Surrogate-model predictions

* wurtzite GaN, single O atom replacing N next to one Ga atom in an interstitial position: estimated HSE06 defect-pair binding energy for O_N(+1) + Ga_i(+3) → O_N–Ga_i(+4) -1.9 eV
* Si, interstitial In atoms carrying total charge +3, diamond-cubic: surrogate r2SCAN migration barrier 1.26 eV
* germanium, Ag on the Ge sublattice and the N-on-Ge substitution on neighbouring sites: surrogate HSE06 E_B (neutral) 1.76 eV
* monoclinic HfO2 (P21/c), complex of a Ti atom occupying a Hf site and substitutional W on the Hf sublattice: ML-HSE06 (remark: shallow levels aren't counted) transition level below conduction band (+2/+1) 2.79 eV
* β-Si3N4, Ge_Si-La_Si pair: ML-HSE06 (remark: shallow levels aren't counted) thermodynamic -1/-4 level above the valence band 5.56 eV
* ZnTe (F-43m), Fe migration by the interstitial mechanism, zinc-blende, charge +2: estimated r2SCAN migration barrier 0.66 eV
* SiC, interstitial Sn carrying total charge +4, 4H: estimated r2SCAN migration energy 3.67 eV
* cubic Y2O3 (Ia-3), La_Y substitution paired with zinc at an yttrium site: ML-HSE06 energy gain upon La_Y(0) + Zn_Y(-1) → La_Y–Zn_Y(-1) 0.27 eV
* monoclinic ZrO2, Hf at a Zr site next to Si replacing an O atom: estimated HSE06 (remark: shallow levels aren't counted) 0/-1 level, VBM-referenced 3.27 eV
* sphalerite-type CdTe, one F atom in an interstitial position next to Zr occupying one Cd site: ML-predicted HSE06 binding energy in the neutral charge state 1.98 eV
* α-quartz SiO2, F_O-S_O pair: ML-predicted HSE06 binding energy associated with F_O(+1) + S_O(0) → F_O–S_O(+1) 0.59 eV
* sinoite (Si2N2O), Lu on Si's site next to interstitial Cu: estimated HSE06 binding energy (positive if they attract) (between neutral defects) 5.04 eV